BP (001)/Nb3Sn interface by ML-r²SCAN with HSE06 band edges (remark: this method failed a lab check) → n-type Schottky barrier 1.04 eV
amorphous La0.9Sc0.1O1.09N0.27 on monolayer WSe2 by ML-r²SCAN with hybrid band edges (remark: a learned potential made the glass; this method failed a lab check) → CBO (La0.9Sc0.1O1.09N0.27 minus WSe2) 2.33 eV
a-Si11B68O9H12 (at.%, density 2.177 g/cm³) by ML-r²SCAN+rVV10 (remark: a learned potential made the glass) → Young's modulus 188 GPa
a-(Al2O3)0.433(SiO2)0.333(Ta2O5)0.142(Y2O3)0.092 by ML-r2SCAN (remark: a learned potential made the glass) → form. energy -3.13 eV/atom